Sc3Hf2ZrN6 in C2/m, No. 12 was studied in ML-DFT (r2SCAN), where its energy of formation equals -2.1 eV/atom.
LiBa3CeMgCd4As7 in Pm was studied in ML-DFT (r2SCAN), where its energy of formation equals -1.0 eV/atom.
Mg2Pt9Ge in P4/mmm, No. 123 was studied in ML-DFT (r2SCAN), where its energy of formation equals -0.5 eV/atom.
Within ML-DFT (r2SCAN), barium gadolinium tantalate in I4/m, No. 87 is found to have an energy of formation of -3.4 eV/atom.
Sc2ZnSi3Ni2S6O6 in I-42d, No. 122 was studied in ML-r²SCAN+U, where its energy of formation equals -2.0 eV/atom.
manganese monosilicide in P4/nmm, No. 129 was studied in ML-DFT (r2SCAN), where its energy of formation equals -0.2 eV/atom.
Sr3Sc2BrO5F in Pccn was studied in ML-r²SCAN+rVV10, where its energy of formation equals -3.5 eV/atom.
Within ML-r²SCAN+U, FeCoAsO5 in Amm2, No. 38 is found to have an energy of formation of -1.5 eV/atom.
Within ML-r²SCAN+rVV10, ZrTiAlPt in P-3m1, No. 164 is found to have an energy of formation of -0.8 eV/atom.
Cd21O20 in Pmmm, No. 47 was studied in ML-DFT (r2SCAN), where its energy of formation equals -1.1 eV/atom.
Within ML-DFT (r2SCAN), Ba2CeNb2N6 in I4/mmm is found to have an energy of formation of -1.4 eV/atom.
Within ML-DFT (r2SCAN), Sr3(LaO3)2 in Pnnm, No. 58 is found to have an energy of formation of -3.2 eV/atom.